| Crystal | Method | Remark | Mass density [g/cm3] |
|---|---|---|---|
| amorphous Hf79La21 oxynitride with 29% N | ML-r2SCAN+rVV10 | a learned potential made the glass | 9.0 |
| a-SiTeSe (atomic ratio Si:Te:Se = 10:17:73) | ML-r2SCAN+rVV10 | a learned potential made the glass | 4.3 |
| amorphous Sb50Se35Te15 | ML-r2SCAN+rVV10 | a learned potential made the glass | 5.6 |
| a-AlMoCuB (atomic ratio Al:Mo:Cu:B = 17:17:11:55) | ML-DFT (r2SCAN) | a learned potential made the glass | 5.8 |
| FeCoB metallic glass (atomic ratio Fe:Co:B = 54:22:24) | ML-DFT (r2SCAN) | a learned potential made the glass | 7.5 |
| amorphous As42Sb8Sn7Te43 | ML-r2SCAN+rVV10 | a learned potential made the glass | 5.5 |
| amorphous Te55Y45 oxide | ML-r2SCAN+rVV10 | a learned potential made the glass | 5.3 |
| a-Zr20Bi11.5Ba5.6O62.9 | ML-r2SCAN+rVV10 | a learned potential made the glass | 6.4 |
| amorphous Fe37Co25Si14Zr24 | ML-DFT (r2SCAN) | a learned potential made the glass | 7.2 |
| a-Zr30.7Ge2.7O66.7 | ML-r2SCAN+rVV10 | a learned potential made the glass | 5.4 |
| a-Hf18.5B17.8O63.7 | ML-r2SCAN+rVV10 | a learned potential made the glass | 6.3 |
| amorphous S54Ge46 oxide | ML-r2SCAN+rVV10 | a learned potential made the glass | 3.3 |
| a-Si13.7Y8.7La7.9Hf5.8O63.9 | ML-r2SCAN+rVV10 | a learned potential made the glass | 5.2 |
| a-GeSbTe (atomic ratio Ge:Sb:Te = 24:8:68) | ML-r2SCAN+rVV10 | a learned potential made the glass | 5.5 |
| amorphous Ga50Te50 | ML-r2SCAN+rVV10 | a learned potential made the glass | 5.3 |
| amorphous Al83Hf17 oxynitride with 17% N | ML-r2SCAN+rVV10 | a learned potential made the glass | 4.6 |
| amorphous Sn50Si22Al19P9 oxide | ML-r2SCAN+rVV10 | a learned potential made the glass | 4.6 |
| amorphous Si51Na37Ba12 oxide | ML-r2SCAN+rVV10 | a learned potential made the glass | 2.9 |
| a-SbSe (atomic ratio Sb:Se = 67:33) | ML-r2SCAN+rVV10 | a learned potential made the glass | 5.8 |
| ZrNi metallic glass (atomic ratio Zr:Ni = 85:15) | ML-DFT (r2SCAN) | a learned potential made the glass | 6.8 |
| amorphous Al54Si46 oxynitride with 22% N | ML-r2SCAN+rVV10 | a learned potential made the glass | 2.9 |
| a-HfCaAs (atomic ratio Hf:Ca:As = 41:8:51) | ML-r2SCAN+rVV10 | a learned potential made the glass | 8.9 |
| a-SbTeSe (atomic ratio Sb:Te:Se = 14:72:14) | ML-r2SCAN+rVV10 | a learned potential made the glass | 5.7 |
| amorphous Fe79B13Y8 | ML-DFT (r2SCAN) | a learned potential made the glass | 7.0 |
| amorphous Ga35Si28Zn25Mg12 oxide | ML-r2SCAN+rVV10 | a learned potential made the glass | 4.1 |
| amorphous Al52Te42Nb6 oxide | ML-r2SCAN+rVV10 | a learned potential made the glass | 4.4 |
| amorphous As40Ge17Si13Te30 | ML-r2SCAN+rVV10 | a learned potential made the glass | 4.8 |
| amorphous Zr89Y11 oxide | ML-r2SCAN+rVV10 | a learned potential made the glass | 5.5 |
| amorphous Sb84W9Sn7 oxide | ML-r2SCAN+rVV10 | a learned potential made the glass | 5.9 |
| amorphous Hf60Y25Sr15 oxynitride with 20% N | ML-r2SCAN+rVV10 | a learned potential made the glass | 7.6 |
| amorphous Si57Sn23Zr14B6 oxynitride with 39% N | ML-r2SCAN+rVV10 | a learned potential made the glass | 4.0 |
| amorphous Se53Ti47 oxide | ML-r2SCAN+rVV10 | a learned potential made the glass | 4.1 |